ML estimates for real and hypothetical materials (not first-principles results):

P4/mmm CoPt(001) on Fm-3m NaBr(100) by ML-r²SCAN+rVV10 with HSE06 band edges (remark: this method failed a lab check) => electron injection barrier 2.0 eV
Ba<sub>12</sub>ScZn<sub>2</sub>Pt intermetallic in P-6m2 by ML-DFT-r2SCAN => E<sub>f</sub> -0.1 eV/atom
a-Sb<sub>0.42</sub>Te<sub>0.38</sub>S<sub>0.2</sub> by ML-r²SCAN+rVV10 (remark: a learned potential made the glass) => E 21 GPa
a-Al<sub>0.44</sub>Si<sub>0.34</sub>Ta<sub>0.13</sub>Y<sub>0.09</sub>O<sub>1.8</sub> by ML-DFT-r2SCAN (remark: a learned potential made the glass) => energy of formation (E<sub>form</sub>) -3.1 eV/atom
SrC2Pd in Cmcm, (010) surface by ML-DFT-r2SCAN => WF 1.9 eV
cubic AlP(110) contacted by monoclinic MoTe<sub>2</sub>(001) by ML-r²SCAN+rVV10 with HSE06 band edges (remark: this method failed a lab check) => electron injection barrier 0.8 eV
Tb3Mn3P2Au6S13 in P3m1 by ML-r²SCAN+rVV10 => K<sub>0</sub> 56 GPa
MgS/InP interface, (001) orientation, at the in-plane lattice constant of AlAs by ML-HSE06 with spin–orbit coupling (remark: this method failed a lab check) => conduction band discontinuity ΔE<sub>c</sub> (positive if higher in InP) -0.8 eV
LiMg<sub>2</sub>GaSe<sub>4</sub> (lithium magnesium gallium selenide) in I-42m by ML-DFT-r2SCAN => average LTC at 300 K excluding isotope scattering, from r2SCAN Boltzmann transport calculations 11 W m⁻¹ K⁻¹
amorphous SiO<sub>2</sub>/HfO<sub>2</sub> gate stack with 75% Ag–25% Zr oxide dipole layer by ML-DFT-r2SCAN (remark: a learned potential made the glass; this method failed a lab check; the HfO2 is largely crystalline) => threshold voltage shift -0.84 V
YAgSrF<sub>6</sub> (yttrium silver strontium fluoride) in P4<sub>2</sub>nm by ML-DFT-HSE06 => ε<sub>∞</sub> 2.1
amorphous silicon strontium oxynitride (Sr/(Si+Sr) = 0.07, N/(N+O) = 0.39) by ML-DFT-r2SCAN (remark: a learned potential made the glass) => DC dielectric constant 6.4
InGaAs (50% In)/In<sub>0.25</sub>Al<sub>0.75</sub>As<sub>0.125</sub>Sb<sub>0.875</sub> interface, (001) orientation, at the in-plane lattice constant of In<sub>0.5</sub>Ga<sub>0.5</sub>As by ML-HSE06 with spin–orbit coupling (remark: this method failed a lab check) => valence band discontinuity ΔE<sub>v</sub> (positive if higher in In<sub>0.5</sub>Ga<sub>0.5</sub>As) -0.6 eV
hexagonal MoTe<sub>2</sub>(0001) contacted by L12 TmIn<sub>3</sub>(100) by ML-r²SCAN+rVV10 with HSE06 band edges (remark: this method failed a lab check; 4f levels left out) => electron injection barrier 0.2 eV
In0.4375Ga0.5625As0.375Sb0.625/ZnS0.3125Se0.125Te0.5625 on GaSb(001) by ML-HSE06 with spin–orbit coupling (remark: this method failed a lab check) => valence band discontinuity ΔE<sub>v</sub> (positive if higher in In<sub>0.4375</sub>Ga<sub>0.5625</sub>As<sub>0.375</sub>Sb<sub>0.625</sub>) 0.7 eV
Nd<sub>2</sub>Gd<sub>3</sub>O<sub>5</sub>F<sub>5</sub> in Imm2, evaluated at temperature T = 300 K by ML-DFT-r2SCAN => isotopically pure κ<sub>ph</sub> 4 W m⁻¹ K⁻¹
Ba16GeO17 in P1 by ML-r²SCAN+rVV10 => electron effective mass 1.3 m_0
Sc2ReHgF12 in I-4m2 by ML-DFT-r2SCAN (remark: without LO-TO splitting) => top zone-centre optical mode 655 cm-1
Nb<sub>3</sub>Pt intermetallic in P4/mmm by ML-DFT-r2SCAN => E<sub>f</sub> -0.4 eV/atom
Zr<sub>6</sub>In<sub>4</sub>C<sub>3</sub>H<sub>2</sub> in P-3m1 by ML-DFT-r2SCAN => predicted VBM–CBM gap 0.0 eV
KLi<sub>14</sub>Al<sub>8</sub>N<sub>7</sub>F<sub>18</sub> in P4/nmm by ML-DFT-r2SCAN => modulus of elasticity in shear 65 GPa
Y<sub>8</sub>Ga<sub>29</sub>Co<sub>18</sub> intermetallic in P6/mmm, (10-10)-oriented surface by an ML model of the study of adsorption in HSE06 (starting from r²SCAN's structures) => S adsorption energy (HSE06) -2.6 eV
BaPbBi in C2221 by ML-DFT-HSE06 => predicted VBM–CBM gap 0.0 eV
P21/m TiS3(10-1) on Fm-3m LiCl(100) by ML-r²SCAN+rVV10 with HSE06 band edges => valence band discontinuity ΔE<sub>v</sub> (positive if higher in TiS<sub>3</sub>) 2.4 eV